A fitted model's guesses for real and hypothetical materials (not calculations).

We ran ML-r2SCAN on the cobalt palladium germanide CoPd₅Ge₃ (Amm2) and found that its minimum unscreened plasma frequency is 2.61 eV.
When La₂AlCu₈SiSn₂ (Cmmm) is calculated with ML-r2SCAN, the minimum unscreened plasma frequency is 3.82 eV.
We ran ML-r2SCAN on the scandium zinc palladium chloride Sc₄ZnPdCl (R3̄m) and found that its minimum unscreened plasma frequency is 1.72 eV.
When SrScCu3AgAu2 (R3m) is calculated with ML-r2SCAN, the minimum unscreened plasma frequency is 3.25 eV.